zinc gallium selenide [#121] was studied in ML-r2SCAN+rVV10 and r2SCAN, where its highest piezoelectric harvester figure of merit equals 0.10 GPa.
Ge1 Na8 O8 Si1 [#146] was studied in ML-r2SCAN, where its highest piezoelectric harvester figure of merit equals 1.26 GPa.
SeOF2 [P21] was studied in ML-r2SCAN, where its highest piezoelectric harvester figure of merit equals 3.36 GPa.
Within ML-r2SCAN+U and HSE06, Y6V5O3F26 [Cc] is found to have a highest piezoelectric harvester figure of merit of 0.70 GPa.